Machine-learning estimates, not calculations

ML-predicted HSE06 predicts that a complex of Sn replacing a Hf atom and a Fe atom at an interstitial site in HfO2 [Pca21] has a binding energy at E_F = the conduction band's bottom of 0.26 eV.
surrogate HSE06 gives Hf substituting for Ga immediately neighbouring one O atom in place of a host N atom in wurtzite GaN an energy lowering upon pairing, Hf_Ga(+1) + O_N(+1) → Hf_Ga–O_N(+2) of -0.52 eV.
ML-estimated HSE06 gives Bi replacing a C atom paired with an extra, interstitial Li atom in 4H-SiC a defect-pair binding energy for Bi_C(+1) + Li_i(+1) → Bi_C–Li_i(+2) of 0.05 eV.
surrogate HSE06 gives a Cl_O substitution paired with substitutional N on the O sublattice in Si2N2O [Cmc21] a binding energy evaluated at mid-gap of 0.66 eV.
surrogate HSE06 gives one Ni atom in an interstitial position in the first coordination shell of Hf substituting for Al in α-Al2O3 a binding energy with the Fermi level at the conduction band's bottom of 1.42 eV.
ML-estimated HSE06 predicts that a nitrogen atom at an interstitial site beside yttrium in place of one zirconium atom in baddeleyite (ZrO2) has a pair binding energy (Y_Zr(0) + N_i(+3) → Y_Zr–N_i(+3)) of 0.72 eV.
surrogate HSE06 gives Zn on Ga's site next to interstitial Cu in β-Ga2O3 a reaction energy gain for Zn_Ga(0) + Cu_i(+2) → Zn_Ga–Cu_i(+2) of 0.59 eV.
estimated HSE06 predicts that the nearest-neighbour pair of a single Cu interstitial and Zn at a site normally held by C in cubic diamond (C) has a binding energy with pair and constituents neutral of 4.6 eV.